# Output of a DFT surrogate for materials that may not exist (not calculations)

ML-DFT (r2SCAN) gives orthorhombic Pd<sub>5</sub>Al<sub>5</sub>Y<sub>2</sub> [Pmmm] a minimum Drude plasma frequency over polarization directions of 4.26 eV.
ML-DFT (r2SCAN) gives Na3VAgPd9Rh6 [P63/mmc] a minimum Drude plasma frequency over polarization directions of 2.48 eV.
ML-DFT (r2SCAN) predicts that orthorhombic Al<sub>3</sub>Fe<sub>5</sub> [Pbam] has a minimum Drude plasma frequency over polarization directions of 4.04 eV.
ML-DFT (r2SCAN) predicts that hexagonal Sn<sub>2</sub>NbHf<sub>6</sub> [P-62m] has a minimum Drude plasma frequency over polarization directions of 1.77 eV.
ML-DFT (r2SCAN) predicts that tetragonal Pd<sub>4</sub>Y<sub>2</sub>SeGe<sub>3</sub> [P-4m2] has a minimum Drude plasma frequency over polarization directions of 3.40 eV.
ML-DFT (r2SCAN) predicts that orthorhombic Au<sub>2</sub>IrSn<sub>4</sub>Ni [Pmmm] has a minimum Drude plasma frequency over polarization directions of 4.90 eV.
ML-DFT (r2SCAN) gives NbPdBi [I4/mmm] a minimum Drude plasma frequency over polarization directions of 2.90 eV.
ML-DFT (r2SCAN) gives tetragonal Ti<sub>4</sub>BIn<sub>3</sub> [I4/mmm] a minimum Drude plasma frequency over polarization directions of 1.43 eV.
ML-DFT (r2SCAN) gives tetragonal Rh<sub>3</sub>ScSb [I4mm] a minimum Drude plasma frequency over polarization directions of 2.71 eV.
ML-DFT (r2SCAN) gives tetragonal Zn<sub>3</sub>AuLa<sub>4</sub> [P4/mmm] a minimum Drude plasma frequency over polarization directions of 3.27 eV.
ML-DFT (r2SCAN) gives orthorhombic PdIrBiSr<sub>6</sub> [Fmm2] a minimum Drude plasma frequency over polarization directions of 1.37 eV.
ML-DFT (r2SCAN) predicts that Al2Ga5 [P4/mbm] has a minimum Drude plasma frequency over polarization directions of 7.88 eV.
ML-DFT (r2SCAN) predicts that monoclinic Rh<sub>3</sub>AgAl<sub>16</sub>Na<sub>3</sub> [Pm] has a minimum Drude plasma frequency over polarization directions of 2.06 eV.
ML-DFT (r2SCAN) gives orthorhombic NbHfSc<sub>14</sub> [Amm2] a minimum Drude plasma frequency over polarization directions of 1.51 eV.
ML-DFT (r2SCAN) predicts that tetragonal Rh<sub>9</sub>TaGe<sub>2</sub> [P4/mmm] has a minimum Drude plasma frequency over polarization directions of 3.83 eV.
ML-r2SCAN+rVV10 predicts that monoclinic LaCo<sub>2</sub>Te<sub>6</sub> [C2/m] has a minimum Drude plasma frequency over polarization directions of 1.09 eV.
ML-DFT (r2SCAN) predicts that Y4PbC2As [P-6m2] has a minimum Drude plasma frequency over polarization directions of 0.22 eV.
ML-DFT (r2SCAN) predicts that Ba6MgCo2 [R3m] has a minimum Drude plasma frequency over polarization directions of 1.35 eV.
ML-DFT (r2SCAN) predicts that monoclinic Ir<sub>2</sub>MgSr<sub>2</sub> [Pm] has a minimum Drude plasma frequency over polarization directions of 1.61 eV.
ML-DFT (r2SCAN) predicts that La3Mg7Fe4 [Pnma] has a minimum Drude plasma frequency over polarization directions of 1.56 eV.
ML-DFT (r2SCAN) gives tetragonal PdGa<sub>2</sub>LaSi [I4mm] a minimum Drude plasma frequency over polarization directions of 3.66 eV.
ML-DFT (r2SCAN) predicts that hexagonal Ti<sub>4</sub>SiC<sub>2</sub>Bi [P-6m2] has a minimum Drude plasma frequency over polarization directions of 2.57 eV.
ML-DFT (r2SCAN) predicts that tetragonal MgMoV<sub>2</sub> [P4/mmm] has a minimum Drude plasma frequency over polarization directions of 2.18 eV.
ML-DFT (r2SCAN) predicts that SrCu2GaS4 [Fm-3m] has a minimum Drude plasma frequency over polarization directions of 1.42 eV.